Surrogate-model predictions

{"compound": "Fm-3m Ag(110) on Pbcn CaNb2O6(100)", "method": "ML-estimated r2SCAN+rVV10", "remark": "this method failed a lab check: work of separation", "interface separation energy [J/m2]": 0.5}